These calculated values have been blurred a little, so none is exact

Q: What does approximate r2SCAN give for interstitially diffusing Fe with charge +3 in polar orthorhombic HfO2 (unpaired electrons: 1) (remark: If the spin changes on the way, to 5 unpaired electrons, the barrier in r2SCAN could be as low as 2.20 eV; If the spin changes on the way, to 5 unpaired electrons, the barrier in HSE06 could be as low as 2.04 eV; If the spin changes on the way, to 3 unpaired electrons, the barrier in r2SCAN in the smaller cell could be as low as 2.30 eV)?
A: The migration barrier (along [0 0 1]) is 2.9 eV.